Machine-learning estimates for possibly hypothetical materials

BiAu2GdO6 (R3)
functional: ML-r²SCAN+U shifted to the HSE06 gap
n⊥c (λ = 589 nm): 2.74

Ba2BiSbTe5 (Cmc2_1)
functional: ML-r²SCAN+rVV10
effective hole mass for density of states calculations: 1.00 mₑ

Y2RhIrZn (Imm2)
functional: ML-DFT (r2SCAN)
visible light transmittance of a 10 nm film: 30.7 %

Li3NiH5 (Cmcm)
functional: ML-DFT (r2SCAN)
Fröhlich α (electrons): 1.15